Neural-network predictions for known or invented materials (not first-principles results).

ScOsH5 (001) (space group Cmcm), from the bulk band edges / ML-DFT (r2SCAN) / ionization energy: 5.09 eV
ZnS(001) with a PtSi overlayer / ML-DFT (r2SCAN) / interfacial energy σ: 1.09 J/m^2
monolayer GeS on an Ag(100) electrode / ML-r2SCAN+rVV10 with HSE06 band edges (remark: this method failed a lab check) / Schottky barrier Φ_n: 0.78 eV
Mn3H12WC5N2O14 (space group P-1) / ML-r2SCAN+U / effective mass of electrons: 10.6 m_e
Y8P3NS4 (01-12) (space group R-3m) / ML-RPBE / energy of nitrogen adsorption with the revised Perdew–Burke–Ernzerhof (RPBE) functional: 0.15 eV
Cd3W on amorphous Al2O3 / ML-DFT (r2SCAN) (remark: a learned potential made the glass; this method failed a lab check) / WF_eff: 3.90 eV
Hf(BH4)2F2 (010) (space group Pcca) / ML-r2SCAN+rVV10 / specific surface energy: 0.16 J/m^2
Mg3AlGa9Au (space group Immm) / ML-DFT (r2SCAN) / elastic shear modulus: 18.1 GPa
BaRu4Sn6 (space group R-3) / ML-DFT (r2SCAN) / estimated E_g: 0.00 eV
Y6C3Te (space group P-62m) / ML-DFT-PBEsol / intrinsic resistivity at 300 K: 112 uOhm cm
La4GdSe3 (space group I4/mmm) / ML-DFT (r2SCAN) / formation enthalpy: -1.71 eV atom⁻¹
SiSn9O20 (space group C2/m) / ML-DFT (r2SCAN) (remark: without LO-TO splitting) / maximum zone-center phonon frequency (no LO-TO splitting): 823 1/cm